Estimates, from a fitted model

# ML-estimated volume per atom [Å³]; ML-estimated room-temperature thermal conductivity [W/(m K)]; ML-estimated Debye temperature [K]
AlMo4Se8: 20, 3.55, 290
ReAs: 15.6, 13.7, 310
Imma Na2NiInF7: 13.2, 1.81, 360
Im-3 LaZn4P12: 19.2, 2.82, 400
H5Os2C2SO6: 11.7, 2.71, 240
RbGaSe2: 30, 1.47, 170
RbZnO2: 16.9, 2.79, 280
YZn13: 15.7, 47.3, 370
Fd-3m Zr2Cr3Fe: 15.2, 8.1, 370
YbPPd: 17.4, 6.0, 240
K13Be3GeP7: 31, 1.47, 240
YN3: 13.2, 9.7, 420
Dy3GaHg0.8Ba0.2Se7: 25, 0.64, 210
TaI5 (tantalum pentaiodide): 39, 0.69, 99
LaBr (lanthanum monobromide): 29, 18.5, 200
ZnAl6Pb5S15: 24, 0.88, 230
P-1 Mg5As2O10: 10.9, 6.0, 610
CsCe2CuS4: 27, 1.00, 230
RbSmO: 31, 4.15, 170
C5H16P2O10Cs2: 11.1, 1.20, 260
K2Pt2S3O12: 14.3, 2.86, 260
NaMnBiAs2O11: 14.4, 2.32, 300
GeC: 11.9, 536, 740
Mg1.98Co0.02SiO4: 10.1, 6.6, 780
Ca2SrB6O12: 11.2, 3.87, 520
SrCaAg2As2: 23, 1.42, 240
LiSmCuF6: 12.3, 1.99, 370
P2S3: 23, 2.91, 230
P21/c BiAs2TlSe6: 27, 0.489, 160
NdBe13: 9.9, 45.6, 900
K4Ge5O12: 14.8, 3.37, 400
Sr3ZnSeN6: 17.3, 1.93, 330